- Ir6Sr2N8Br3 [P-1, #2]: ML-r2SCAN E_f -0.39 eV per atom
- NiAs2Ge (112) [P4/mmm, #123]: ML-PBEsol WF 4.71 eV
- amorphous Hf0.6Sc0.4O1.8 on GaN: ML-r²SCAN with hybrid band edges (remark: a learned potential made the glass; this method failed a lab check) conduction band offset (Hf0.6Sc0.4O1.8 relative to GaN) 1.82 eV
- TiTaBi2 [Cmce, #64]: ML-r²SCAN+rVV10 E_f -0.12 eV per atom
- RaAs2O4 [P21/c], (20-1) surface: ML-r2SCAN ionization potential (IP) 5.41 eV
- amorphous B0.87Hf0.13O1.57: ML-r²SCAN+rVV10 (remark: a learned potential made the glass) density (d) 2.97 g/cc
- Nb(110)/delafossite-structured PtCoO2(11−20) stack: ML-r²SCAN+rVV10 (remark: this method failed a lab check) work of separation 4.31 J/m^2
- Pt3Ta/amorphous SiO2: ML-r2SCAN (remark: a learned potential made the glass) unrelaxed interfacial separation energy per unit area 0.63 J/m^2
- U2RuGa8 (110) [P4/mmm, #123]: ML-RPBE adsorption energy of CO calculated with the RPBE functional -1.18 eV
- Na3Sr [Cmcm, #63]: ML-r2SCAN estimated band gap 0.00 eV
- amorphous Ti0.8Ta0.2O2.1 on InGaAs2: ML-r²SCAN with hybrid band edges (remark: a learned potential made the glass; this method failed a lab check) conduction band offset (Ti0.8Ta0.2O2.1 relative to InGaAs2) 1.54 eV
- Y2CuTe4 [Fd-3m, #227]: ML-r2SCAN estimated band gap 0.00 eV
- Au3Ta on amorphous ZrO2 with 2 O/nm² between them: ML-r2SCAN (remark: a learned potential made the glass; this method failed a lab check) metal gate effective work function 4.55 eV
- Tl(10-10)/monolayer arsenene junction: ML-r²SCAN+rVV10 unrelaxed separation energy per unit area 0.42 J/m^2
- crystalline CuZrN2/amorphous HfO2, with 4.5 interfacial O atoms per nm²: ML-r2SCAN (remark: a learned potential made the glass; this method failed a lab check) metal gate effective work function 4.48 eV
- LiSr4Tm3O8 [P63/mmc]: ML-r2SCAN electron-phonon resistivity at 300 K 42.5 uOhm cm